ML-DFT (r2SCAN) predicts that cubic SnRhMg (space group F4̄3m) has a magnetization M of 0.000 μB per atom. ML-DFT (r2SCAN) predicts that the (11-1) surface of PdHfTi2S6 (space group Cm) (from the bulk band edges) has an electron affinity (EA) of 5.16 eV. ML-r²SCAN shifted to the HSE06 gap gives monoclinic OsHf₂Ca₃Se₆O₂₅ (space group C2/c) a direct absorption onset at α = 1 μm⁻¹ of 3.05 eV. ML-DFT (r2SCAN) predicts that monoclinic strontium magnesium tungstate (Sr₂MgWO₆) (space group C2/m) has a predicted SOC-corrected minimum direct gap of 3.47 eV. ML-r²SCAN with HSE06 band edges predicts that ZrNi on BP(001) (remark: this method failed a lab check) has a hole barrier height of 1.01 eV. ML-DFT (r2SCAN) gives tetragonal MoWVTa (space group P4mm) an elastic stiffness C33 of 375 GPa. ML-DFT (r2SCAN) gives monoclinic Ga₃Zr₂Si₂ (space group C2/m) a lowest bulk plasmon energy of 16.6 eV. ML-DFT (r2SCAN) gives hexagonal InZnRu₆ (space group P6̄m2) an imaginary part of the dielectric constant due to interband transitions at 1 eV of 66.